Surrogate-model predictions

formula	method	remark	ideal work of separation [J m⁻²]
Fm-3m K2S(110) on Fm-3m CaF2(110)	surrogate r²SCAN+rVV10	-	0.83
ScCl3(0001)/Ba2BiSbO6(0001)	surrogate r²SCAN+rVV10	-	0.27
PdCoO2(01-12)/SrHg(110)	surrogate r²SCAN+rVV10	-	2.12
ThS2(001)/CaCd2P2(0001)	surrogate r²SCAN+rVV10	-	1.11
Pm-3m MgPd(110) on R-3m CaCN2(01-12)	surrogate r²SCAN+rVV10	this method failed a lab check: work of separation	0.67
NiAl(110) coating on quartz-structured GeO2(0001)	surrogate r²SCAN+rVV10	this method failed a lab check: a work of adhesion's change between two substrates	0.46
Nb(100)/Fe3Al(110)	surrogate r²SCAN+rVV10	-	3.95
P6/mmm LaZn5(10-10) on Cmcm YGe3(001)	surrogate r²SCAN+rVV10	-	2.33
TaSi2(10-10)/LaScO3(001)	surrogate r²SCAN+rVV10	this method failed a lab check: work of separation	2.08
cubic TaN(100)/SiO2(001) (P4_12_12)	surrogate r²SCAN+rVV10	this method failed a lab check: work of separation	2.18
Fm-3m La(110) on Pm-3n Mo3Si(100)	surrogate r²SCAN+rVV10	-	3.09
Ga(001)/CsH(100)	surrogate r²SCAN+rVV10	this method failed a lab check: work of separation	0.69
Fd-3m Bi2Ir2O7(111) on P63/mmc Cr2AlC(0001)	surrogate r²SCAN+rVV10	-	4.11
Im-3m Nb(100) on P63/mmc Be(0001)	surrogate r²SCAN+rVV10	-	3.53
Na(110) coating on SrHfO3(001)	surrogate r²SCAN+rVV10	this method failed a lab check: a work of adhesion's change between two substrates	0.71
Fm-3m Pb(100) on P4/mmm PdHg(101)	surrogate r²SCAN+rVV10	-	1.51